NaLi2As (space group Pnma) by ML-r2SCAN+rVV10 -> κ_L (avg., isotopically pure, 300 K, r2SCAN-BTE) 2.0 W m-1 K-1
monoclinic MnNi₇Bi₁₆P₄₈ (space group #12) by ML-r2SCAN+U -> shear modulus G 42 GPa
tetragonal Ru₅Sc₂SiB₂ (space group #127), B_Si–Si_B double antisite, charge: 0 by ML-r2SCAN meta-GGA -> E_f (close antisite pair) 1.7 eV
Al₀.₅Ta₀.₅O₁.₄₅N₀.₃₆/1L MoS₂ stack by ML-r2SCAN with hybrid band edges (remark: a learned potential made the glass; this method failed a lab check) -> electron tunneling barrier 1.2 eV
monolayer GaSe on TiN(100) by ML-r2SCAN+rVV10 with HSE06 band edges (remark: this method failed a lab check) -> barrier height Φ_Bn 0.3 eV
rhombohedral PbNa₂Cl₆ (space group #148) by ML-HSE06 hybrid DFT -> estimated band gap E_g 3.0 eV
(110) cubic InCo₂Sc surface (space group #225) by ML-r2SCAN meta-GGA -> surface energy σ 1.6 J/m^2
SrTi (space group P213), Sr and Ti on each other's sites, charge: 0 by ML-r2SCAN meta-GGA -> E_f (close antisite pair) 1.7 eV
Ba2AgP (space group P2) by ML-r2SCAN+rVV10 -> hole effective mass 1.0 m₀
LaScO3/LaAl0.5Sc0.5O3 on Ca0.5Pb0.5Sn0.5Ti0.5O3(001) by an ML model of a dielectric-dependent hybrid + SOC (remark: this method failed a lab check) -> valence band discontinuity ΔE_v (positive if higher in LaScO₃) 0.1 eV
trigonal Ag₄P₂S₆ (space group #164), at 300 K by ML-r2SCAN meta-GGA -> lattice contribution to thermal conductivity in the isotopically pure limit 0.5 W m-1 K-1
(201̄) monoclinic Ga₄AlInNa₂ surface (space group #4) by ML-r2SCAN+rVV10 -> surface energy σ 0.8 J/m^2
Pt8Te (space group I4/mmm) by ML-DFT (PBEsol) -> electrical resistivity at 300 K 29 μΩ·cm
(010) monoclinic OMg₁₁ surface (space group #8) by ML-r2SCAN meta-GGA -> E_vac − E_F 3.6 eV
monoclinic RbSb₂ (space group #12), Mg-for-Sb substitution by ML-HSE06 hybrid DFT (remark: further charges may be stable) -> charge-state transition level (+/0) referenced to the VBM 0.1 eV
P21/m PbTi3O7(100) on P42/mnm CuH2(001), fit 2 by ML-r2SCAN+rVV10 with HSE06 band edges -> valence band discontinuity ΔE_v (positive if higher in PbTi₃O₇) -1.3 eV
amorphous Ga60In24Al16 oxide by ML-r2SCAN+rVV10 (remark: a learned potential made the glass) -> energy of formation ΔE_f -2.1 eV per atom
Na2Y2O(OH)6 (space group Aea2) by ML-r2SCAN, quasi-harmonic to first order -> r2SCAN-calculated average linear thermal expansivity at T = 300 K 21 ppm/°C
Ga4SbP3 (space group P-43m) by ML-HSE06 hybrid DFT -> ion-clamped dielectric constant 10
W₂B/Ge(001) Schottky contact by ML-r2SCAN with HSE06 band edges (remark: this method failed a lab check) -> barrier height Φ_Bn 0.6 eV
Rb2Cs2RuO4 (space group C2/m) by ML-r2SCAN meta-GGA -> ΔH_f -1.4 eV per atom
orthorhombic IrSc₂ (space group #62) by ML-r2SCAN, from the Fermi surface -> direction-averaged plasma frequency 2.5 eV
monolayer SnSe2 on RuAl(110) by ML-r2SCAN+rVV10 with HSE06 band edges (remark: this method failed a lab check) -> barrier height Φ_Bn 0.3 eV
tetragonal Be₆ThSr₄P₆N₂ (space group #140) by ML-r2SCAN, quasi-harmonic to first order -> r2SCAN-calculated average linear thermal expansivity at T = 300 K 11 ppm/°C